Estimated by a model fitted to DFT

{"compound": "TiAl(101) on TiSi-terminated Ti5Si3(10−11) (Mn5Si3 type)", "method": "estimated r2SCAN+rVV10", "remark": "this method has passed no lab check, and failed one on pairs that react", "work of separation [J/m²]": 3.19}